Machine-learning estimates, not calculations

With ML-estimated r2SCAN+rVV10, we obtain for P6̄m2 TaN(101̄0) grown on Pnma MoGe₂(001) an interface separation energy of 2.5 J/m².
Calculations on P2₁ HfZrO₄(001) [ferroelectric hafnia (100)] grown on P3̄m1 CaZn₂As₂(0001) with ML-estimated r2SCAN+rVV10 yield an interface separation energy of 0.99 J/m².
With ML-estimated r2SCAN+rVV10, we obtain for Fm3̄m NiSi₂(110) grown on Fm3̄m K₂SiF₆(110) (remark: this method failed a lab check: work of separation) an interface separation energy of 0.28 J/m².
Calculations on P2₁2₁2₁ Rb₂S₅(001) grown on Fm3̄m RbBr(100) with ML-estimated r2SCAN+rVV10 yield an interface separation energy of 0.26 J/m².
Calculations on the Sn(100)–ReO₃(110) (rhenium trioxide structure) interface with ML-estimated r2SCAN+rVV10 (remark: this method has passed no lab check, and failed one on pairs that react) yield a work of interfacial separation per unit area of 0.58 J/m².
Calculations on R3̄m Pt₂Te₃(0001) grown on Fd3̄m C(110) with ML-estimated r2SCAN+rVV10 (remark: this method failed a lab check: work of separation) yield an interface separation energy of 1.63 J/m².
Calculations on Fd-3m MgCu2(111) on Pm-3m BaSnO3(100) with ML-estimated r2SCAN+rVV10 (remark: this method failed a lab check: work of separation) yield an interface separation energy of 2.67 J/m².
With ML-estimated r2SCAN+rVV10, we obtain for P2₁/m ZrTe₃(101̄) grown on I4/mcm Pt₃Ge(112) an interface separation energy of 1.77 J/m².
With ML-estimated r2SCAN+rVV10, we obtain for Fd-3m MgCu2(111) on P-6m2 WC(11-20) an interface separation energy of 3.4 J/m².
With ML-estimated r2SCAN+rVV10, we obtain for the Pb(001)–B-ended W₂B(001) (CuAl2 structure) interface (remark: this method has passed no lab check, and failed one on pairs that react) a work of interfacial separation per unit area of 1.43 J/m².
With ML-estimated r2SCAN+rVV10, we obtain for Pt3Sn(111) on CaO(110) (rock salt structure) (remark: this method failed a lab check: a work of adhesion's change between two substrates) a work of interfacial separation per unit area of 1.88 J/m².
Calculations on Fm3̄m Cu(111) grown on P4mm PbTiO₃(210) with ML-estimated r2SCAN+rVV10 (remark: this method failed a lab check: work of separation) yield an interface separation energy of 1.2 J/m².
Calculations on P-3m1 Ta2C(0001) on Fm-3m Ag(111) with ML-estimated r2SCAN+rVV10 yield an interface separation energy of 3.34 J/m².
Calculations on P6₃/mmc WSe₂(0001) grown on F4̄3m GaSb(111)A with ML-estimated r2SCAN+rVV10 yield an interface separation energy of 0.32 J/m².
Calculations on Pnma IrGe(011) grown on Pm3̄m ScAl₃(100) with ML-estimated r2SCAN+rVV10 yield an interface separation energy of 2.93 J/m².
Calculations on P6322 Ni3N(0001) on P42/mnm SnO2(100) with ML-estimated r2SCAN+rVV10 (remark: this method failed a lab check: work of separation) yield an interface separation energy of 2.07 J/m².
With ML-estimated r2SCAN+rVV10, we obtain for I4/mcm Mo2B(001) on F-43m AlAs(100) (remark: this method failed a lab check: work of separation) an interface separation energy of 3.72 J/m².
With ML-estimated r2SCAN+rVV10, we obtain for Fddd RuGa₂(010) grown on F4̄3m BAs(110) an interface separation energy of 1.75 J/m².
With ML-estimated r2SCAN+rVV10, we obtain for the Ce(111)–LaScO₃(001) (orthorhombic perovskite structure) interface (remark: this method failed a lab check: a work of adhesion's change between two substrates) a work of interfacial separation per unit area of 1.71 J/m².
With ML-estimated r2SCAN+rVV10, we obtain for P2₁/c HfO₂(101̄) grown on I4₁/a BaAu₂O₄(110) an interface separation energy of 1.39 J/m².
Calculations on I4/mmm In(001) grown on P4/mbm RbAlF₄(111) with ML-estimated r2SCAN+rVV10 (remark: this method failed a lab check: work of separation) yield an interface separation energy of 0.28 J/m².
Calculations on Pm3̄m ZrRu(100) grown on P6₂22 NbGe₂(101̄0) with ML-estimated r2SCAN+rVV10 yield an interface separation energy of 3.98 J/m².
Calculations on Fm3̄m HfB₁₂(110) grown on Fd3̄m YPt₂(110) with ML-estimated r2SCAN+rVV10 yield an interface separation energy of 4.34 J/m².
With ML-estimated r2SCAN+rVV10, we obtain for Cmcm SnSe(010) grown on P6̄2m SrAs(101̄0) an interface separation energy of 0.86 J/m².